NiW3Se4 (space group P-1) | ML-DFT-r2SCAN | states at the Fermi level 0.24 per eV per atom
diamond(001) contacted by MgAg | ML-r2SCAN with HSE06 band edges (remark: this method failed a lab check) | hole barrier 0.9 eV
NaI3O8 (space group P-4) | ML-DFT-r2SCAN | vibrational free energy (298 K) 21 meV/atom
Sn2GeO4 (space group Imma) | ML-r2SCAN shifted to the HSE06 gap | refractive index at 589 nm (along c) 2.5
Sc6Ge3Te15As7P2 (space group C2/m) | ML-r2SCAN+rVV10 | unscreened plasma energy of free electrons 2.1 eV
Y5Sn3Pt (space group P-1) | ML-DFT-r2SCAN | highest plasma frequency 2.2 eV
SrTiN2(001)/RuS2(100) | ML-r2SCAN+rVV10 | interface dipole -1.7 eV
WRe3Ru2B9 (space group P63mc) | ML-DFT-r2SCAN | least unscreened plasma energy over polarisations 3.1 eV
BaSrCa2F8 (space group I-4) | ML-r2SCAN shifted to the HSE06 gap | direct absorption at 589 nm 0 per μm
SrVTeO6 (space group P312) | ML-DFT-HSE06 | refractive index 1.9
Cr3Co4Si4PF4 (space group P1) | ML-DFT-r2SCAN | absorption of a small sphere in water (400 to 700 nm) 14 μm²/μm³
Ag2Cu3Zn6 (space group Cmmm) | ML-DFT-r2SCAN | density 8.6 g/cm³
AgCoS2 (space group P21/m) | ML-DD-r2SCANH with spin-orbit coupling | excess of the least direct gap over the band gap by DD-r2SCANH 0.61 eV
ordered AgAlTe1.5S0.5 (space group C2), substitutional C impurity at the Te site (CTe), in the growth that favours it most | ML-r2SCAN+rVV10 with HSE06 band edges (remark: further charges may be stable) | formation energy with Fermi level at valence band top (charge +1) 4.2 eV
C6H13InO3 (space group P-1) | ML-r2SCAN+rVV10 | hole mass (along c) 3 m_e
CuGaCr4S8 (space group P21/c) | ML-r2SCAN and HSE06 | highest polar longitudinal frequency 417 cm-1
Ti4Sb2O11 (space group C2/c) | ML-r2SCAN+rVV10 | elastic constant (C44) 68 GPa
ordered VSe1.5S1.5 (space group Pm) | ML-r2SCAN+rVV10 and r2SCAN | strongest infrared line 291 cm-1
LaGdMg2As2O2 (space group P4mm) | ML-DFT-r2SCAN | hole mass (in the ab plane) 0.4 m_e
Li3Hg5Bi (space group P-62m) | ML-DFT-r2SCAN | bulk over shear modulus 4.1
Ca3Ga2Cr12Se24 (space group I-4m2) | ML-DFT-r2SCAN | electron mass (in the ab plane) 0.4 m_e
Na2CdTe2 (space group Ibam), at 300 K | ML-r2SCAN+rVV10 | four phonon percent of heat carrying phonons scattering 17
ordered MgTe0.5Se0.5 (space group Pmmn) | ML-r2SCAN+rVV10 | density 4.5 g/cm³
BaCa2MgCuMo2O11 (space group P-1), at 300 K | ML-DFT-r2SCAN | tunnelling percent of conductivity 28